These calculated values have been blurred a little, so none is exact

[approximate HSE06] 4H-SiC, nearest-neighbor pair of P on the Si site and a B atom occupying a C site: binding energy of the complex formed via B_C(-1) + P_Si(+1) → B_C–P_Si(0) = 1.22 eV
[approximate HSE06] monoclinic HfO2, Sr atom occupying a Hf site beside S on the O site: energy released by the reaction S_O(0) + Sr_Hf(-2) → S_O–Sr_Hf(-2) = 0.99 eV
[approximate HSE06] α-Al2O3, N on O's site next to Zr on Al's site: transition level for -1/-2 relative to the VBM = 8.49 eV